Rough figures, taken from calculations and perturbed at random.

The approximate r2SCAN+rVV10 with HSE06 band edges result for the electron barrier from the lower sheet into the upper of the BN/Bi2Te2S vdW heterojunction is 3.95 eV.
With exchange and correlation described by approximate r2SCAN+rVV10 with HSE06 band edges, the conduction offset (film less substrate) for the R-3 MgPdF6 (01-12)/P3121 AlPO4 (10-10) interface is -3.7 eV.
Estimated conduction offset (film less substrate) for the Pn-3m Ag2O (100)/Ibam SiS2 (110) interface (approximate r2SCAN+rVV10 with HSE06 band edges): about -0.83 eV.
When P63/mmc WS2(0001) on Pmc21 AlGaN2(100) [wurtzite (11-20)] is treated with approximate r2SCAN+rVV10 with HSE06 band edges, the conduction offset (film less substrate) is -1.49 eV.
The table lists the approximate r2SCAN+rVV10 with HSE06 band edges hole barrier from the lower sheet into the upper for Sb2Te3 on ZrNCl (remark: this method failed a lab check: barrier for holes) as about -2.12 eV.
If approximate HSE06 is used for Si on La's site next to Sr on La's site in hexagonal La2O3 (P-3m1), the resulting transition level above valence band (0/-2) is 5.16 eV.
The approximate r2SCAN number for the segregation energy (from the interior of In0.5Ga0.5As) of In0.5Ga0.5As on InP(001) with Cu incorporated interstitially at the interface (1.43 x 10^14 cm^-2) is 0.0 eV.
For the top of the highest hop in which the guest moves of Zn-vacancy-assisted migration of Zn-site Li in zinc-blende ZnSe (q = -3) (remark: The guest and the vacancy have formal charges of one sign, so they may repel, and be kept together only by the definition), approximate HSE06 yields 0.57 eV.
Using approximate HSE06, we find that the transition level above valence band (+2/0) for Ge(Ga)-Si(Ga) in beta-gallium oxide (C2/m, No. 12) (remark: at or just beyond a band edge in HSE06) is 3.6 eV.
Estimated energy relative to the main interface site (in place of As, in the interior of GaAs) for Al0.25Ga0.75As on (001) GaAs with C substitution for As at the interface (1.56 x 10^14 cm^-2) (approximate r2SCAN): about 0.1 eV.
In approximate r2SCAN, the binding energy (positive if they attract) (v_O(0) + v_O(0) → v_O–v_O(0)) associated with V(O)-V(O) in monoclinic hafnium oxide (P21/c, No. 14) is -0.08 eV.
For reference, the approximate HSE06 migration barrier (within the (1 0 0) plane) for O-vacancy-assisted migration of O-site S in monoclinic hafnium oxide (q = +2) is 2.35 eV.
Here the segregation energy (from the interior of In0.5Al0.5As) for In0.5Al0.5As on InP(001) with Cu incorporated interstitially at the interface (1.43 x 10^14 cm^-2) is given by approximate r2SCAN as about -0.1 eV.
